Machine-learning estimates, not calculations

Compound	Functional	Remark	Separation work [J m⁻²]
orthorhombic NiGe(101)/rhombohedral Sr₂NI(112̄0) interface	surrogate r2SCAN+rVV10	this method failed a lab check: work of separation	1.25
trigonal Ti₂O(101̄0)/hexagonal Lu(101̄1) interface	surrogate r2SCAN+rVV10	-	3.39
hexagonal Nb₂GaC(0001)/cubic Mo(111) interface	surrogate r2SCAN+rVV10	-	4.12
tetragonal SrGa₄(112)/orthorhombic Sr₃P₄(100) interface	surrogate r2SCAN+rVV10	this method failed a lab check: work of separation	1.05
tetragonal TiAl(001)/cubic IrP₃(110) interface	surrogate r2SCAN+rVV10	this method failed a lab check: work of separation	4.09
tetragonal Ni₂B(101)/tetragonal RbAlF₄(100) interface	surrogate r2SCAN+rVV10	this method failed a lab check: work of separation	0.71
cubic ScPt(111)/orthorhombic KO(111) interface	surrogate r2SCAN+rVV10	this method failed a lab check: work of separation	1.47
hexagonal NbGe₂(101̄0)/tetragonal PdHg(110) interface	surrogate r2SCAN+rVV10	-	2.25
Fm-3m Co2FeAl(111) on I41/amd ScVO4(101)	surrogate r2SCAN+rVV10	this method failed a lab check: work of separation	1.58
cubic TbHg(110)/tetragonal Ti₅Te₄(110) interface	surrogate r2SCAN+rVV10	-	1.38
P6422 TaSi2(0001) on Fm-3m Au(111)	surrogate r2SCAN+rVV10	-	2.77
hexagonal YCo₅(101̄0)/tetragonal YSi₂(101) interface	surrogate r2SCAN+rVV10	-	4.13